Approximate values: calculated results with some random noise added.

For H in an interstitial position next to a Be dopant on a Ga site in wurtzite GaN, we find the approximate HSE06 binding energy for neutral defects (isolated defects minus complex) to be 4.37 eV.
The binding energy for neutral defects (isolated defects minus complex) that approximate HSE06 assigns to O in an interstitial position next to Si on a lattice site in diamond-cubic Ge (Fd-3m, #227) is 0.84 eV.
The binding energy for neutral defects (isolated defects minus complex) that approximate HSE06 assigns to a Si dopant on a B site next to an O dopant on a N site in h-BN (P63/mmc, #194) is about 3.37 eV.
Method: approximate HSE06; property: binding energy for neutral defects (isolated defects minus complex); structure: a C dopant on a N site next to a B dopant on a Ga site in hexagonal GaN; value: about 0.49 eV.
At the approximate HSE06 level, the binding energy for neutral defects (isolated defects minus complex) for Sn on Ga's site next to interstitial O in InGaZnO4 (P2/m, an ordered alloy) is about 0.26 eV.
